{"formula": "Zr₃Zn₂N", "sg": "P4₁32, cubic", "xc": "ML-r²SCAN", "shear modulus [GPa]": 75}
{"formula": "Rb₂InNpO₆", "sg": "Fm3̄m, cubic", "xc": "ML-r²SCAN", "formation energy [eV/atom]": -2.30}
{"formula": "BaMgTe₂O₆", "sg": "Cmcm, orthorhombic", "xc": "ML-r²SCAN", "electron effective mass [m_e]": 1.54}
{"formula": "Ba2Sb2S5", "sg": "Ima2", "case": "(110) surface, from the bulk band edges", "xc": "ML-r2SCAN+rVV10", "ionization potential [eV]": 4.14}
{"formula": "HgAu₂GeSeS₃", "sg": "P1, triclinic", "xc": "ML-r²SCAN", "electronic permittivity by r2SCAN": 7.59}
{"formula": "Pb₂TiTeO₆", "sg": "C2/m, monoclinic", "xc": "ML-HSE06", "electronic permittivity": 5.90}
{"formula": "LaSc₅Te₆", "sg": "C2/m, monoclinic", "xc": "ML-r2SCAN+rVV10", "formation energy [eV/atom]": -1.39}
{"formula": "Cu2SiTeS4", "sg": "P-1", "case": "at 300 K", "xc": "ML-r²SCAN", "isotopically pure lattice thermal conductivity [W/(m K)]": 2.17}
{"formula": "Sr2CuGaO3S", "sg": "P4/nmm", "case": "La on Sr's site", "xc": "ML-DD-RSH-CAM", "remark": "further charges may be stable", "transition level above valence band (+1/0) [eV]": 2.99}
{"formula": "Rb₂NdO₄", "sg": "Pnn2, orthorhombic", "case": "neutral V_O, O-rich chemical potentials", "xc": "ML-r2SCAN+U", "formation energy [eV]": -0.19}
{"formula": "N₆S₅ (pentasulfur hexanitride)", "sg": "C2/c, monoclinic", "case": "S_N", "xc": "ML-DD-RSH-CAM", "remark": "further charges may be stable", "transition level above valence band (+1/0) [eV]": 2.04}
{"formula": "film of Mo(110) on V-terminated 211 MAX-type V₂AlC(0001)", "xc": "ML-r2SCAN+rVV10", "remark": "this method failed a lab check", "work of separation [J/m²]": 5.66}
{"formula": "AgVP₂Se₆", "sg": "P1, triclinic", "xc": "ML-r2SCAN+rVV10", "predicted band gap [eV]": 0.52}
{"formula": "NiNF", "sg": "P3̄m1, trigonal", "xc": "ML-GW (G0W0@r2SCAN)", "predicted band gap [eV]": 1.06}
{"formula": "amorphous SiO2/HfO2 with an oxide layer of 75% Pr and 25% Ti", "xc": "ML-r²SCAN", "remark": "a learned potential made the glass; this method failed a lab check; the HfO2 is largely crystalline", "threshold shift [V]": -0.460}
{"formula": "La₃Ga₃Al(111) surface", "sg": "C2/m, monoclinic", "xc": "ML-r²SCAN", "surface energy [J/m2]": 0.92}